Estimates, from a fitted model

Columns: ML-estimated atomic volume [Å³ per atom]; ML-estimated Debye temperature [K]; ML-estimated melting point [K]; ML-estimated incompressibility [gigapascals]; ML-estimated thermal conductivity κ [W/(m K)]
SrH6C4S7 = 16.21, 230, 525, 13.3, 1.67
IPtGe [#62] = 24.7, 183, 969, 54, 3.51
KFeSe2O7 = 14.95, 295, 937, 36.1, 2.35
CrSe2 = 19.73, 252, 1322, 42.8, 7.7
Ni13Cl9 = 16.30, 267, 934, 56, 8.9
Mn1.04Te0.98Se0.02 = 26.2, 190, 1372, 37.8, 2.14
AgH5C6S = 11.37, 236, 539, 13.5, 1.87
Ce2Sc4(TeO6)3 = 12.80, 477, 1958, 147, 4.57
LuTlTe2 = 32.7, 153, 1501, 34.1, 0.99
KTbP2H2CO7 = 12.72, 363, 1069, 47.3, 1.52
Ag6GeVS8 = 21.6, 194, 1021, 48.0, 0.402
Ti2H8C14Se2S [#29] = 12.86, 245, 624, 12.5, 2.90
Na2Mg2Ge4O11 [P-1] = 11.82, 499, 1445, 85, 4.04
SrNa2Si2O6 = 13.61, 466, 1408, 65, 1.65
KNbCrO6 = 15.35, 308, 1115, 36.1, 1.99
Sr8Sb4H2O = 28.9, 232, 1499, 38.5, 1.27
EuNiH3SO7 = 10.24, 385, 971, 67, 3.01
Li2AlH4ClO4 = 10.95, 432, 808, 29.9, 2.42
Tl4Ge21H = 22.3, 222, 617, 57, 8.7
ZnInH3WO7 = 11.14, 332, 1012, 69, 1.76
ZrSr3F10 = 13.97, 380, 1354, 69, 1.65
LaIn3PbF10 = 16.05, 224, 936, 48.3, 0.92
ScMo2 = 17.98, 352, 2212, 172, 36.2
Tl2TiP2O10 [P21/c] = 12.98, 356, 1196, 82, 2.12
As2Ag = 20.9, 215, 877, 65, 3.97
NaH4C2S2IO2 = 16.05, 194, 482, 10.3, 1.23
Pr4Nd2Mo3O7 = 16.49, 326, 1947, 126, 4.81
Ba5P3O12F = 16.16, 361, 1941, 74, 1.71
I8Mo3 = 35.1, 115, 746, 14.1, 1.28
CaCo4Sn2Sb10 = 22.5, 282, 1107, 92, 2.17
CoSmO2 = 13.17, 347, 1887, 123, 3.67
La0.03Gd1.97GaSbO7 [#227] = 12.23, 491, 2043, 189, 2.26